These calculated values have been blurred a little, so none is exact

ZB InP, substitutional O on the P site paired with S substituting for P at nearest-neighbour distance / approximate HSE06 (remark: the host may rearrange around O_P–S_P(0)) / binding energy of the pair in charge state 0 0.66 eV
alpha-quartz SiO2 (P3221), complex of Ge replacing a Si atom and interstitial Li / approximate HSE06 (remark: the host may rearrange around Li_i(-1)) / reaction energy gain for Ge_Si(0) + Li_i(-1) → Ge_Si–Li_i(-1) 2.87 eV